Task: estimate the ML-PBEsol result for the (0001) face of Zr15VReRu8Au7 in R3m.
Answer: surface energy 1.7 J m⁻²

Task: estimate the ML model of the study of a defect (r²SCAN, against HSE06's band edges) result for an Au_i center in Zr2ON2 in C2/m (remark: further charges may be stable).
Answer: defect formation energy (DFE) with EF at the center of the band gap, under defect-favoring growth conditions 4.3 eV

Q: What does ML-r²SCAN+rVV10 give for monolayer MoS2 on ZrSiSe?
A: The unrelaxed W_sep is 0.3 J m⁻².

Q: What does ML-r²SCAN give for Mg in dilute solid solution in Ir in Im-3m?
A: The solution energy relative to the elemental solute is -0.8 eV.

Task: estimate the ML model of a dielectric-dependent hybrid + spin-orbit coupling result for a β-(Al0.75Ga0.25)2O3/β-(Al0.375Ga0.625)2O3 heterostructure on β-In0.25Ga1.75O3(010) (remark: this method failed a lab check).
Answer: valence-band offset (first layer minus the second layer) -0.2 eV

Task: estimate the ML-r²SCAN result for the (11-22) face of Hf4AuC2As in P-6m2.
Answer: work function Φ 3.7 eV

Q: What does ML-r²SCAN+rVV10 with HSE06 band edges give for LaScO3 (010) with a Mg (0001) overlayer?
A: The φBn is 1.9 eV.

Q: What does ML-r²SCAN+rVV10 give for K2UNpSe6 in P21/c?
A: The hole mass is 1.7 m₀.

Task: estimate the ML model of the study of adsorption in HSE06+D4 (starting from r²SCAN+rVV10's structures) result for the (001) face of TiSe3 in P21/m.
Answer: HSE06-D4 adsorption energy of CO -0.1 eV

Task: estimate the ML-r²SCAN+rVV10 result for a-In52Ga48 (remark: a learned potential made the glass).
Answer: mass density 6.3 g/cm3

Task: estimate the ML-HSE06 result for Li2Sn2Ge2O7 in P-1.
Answer: estimated band-gap energy 3.2 eV

Q: What does ML-PBEsol+U give for EuZn2In2Sn2Ir4 in C2/c (remark: without LO-TO splitting)?
A: The top zone-centre optical mode is 223 cm^-1.

Task: estimate the ML-r²SCAN with HSE06's shift result for melt-quenched amorphous Bi0.62B0.38O1.27N0.16 (remark: a learned potential made the glass; this method failed a lab check).
Answer: estimated optical band gap Eg from the Tauc plot 3.3 eV

Task: estimate the ML-r²SCAN result for KCu3Zr2O6 in Cmmm.
Answer: estimated band-gap energy 2.0 eV

Task: estimate the ML-r²SCAN+rVV10 result for amorphous N82P12Mg6 oxide (remark: a learned potential made the glass).
Answer: E_form -1.3 eV atom⁻¹

Q: What does ML-r²SCAN+rVV10 give for amorphous La85N15 oxide (remark: a learned potential made the glass)?
A: The E_form is -3.5 eV atom⁻¹.